Output of a DFT surrogate

At the ML-r²SCAN+rVV10 shifted to the HSE06 gap level, CsCdPuS3 (Cmcm) shows a direct contribution to the absorption coefficient at 589 nm of 0.0 per μm.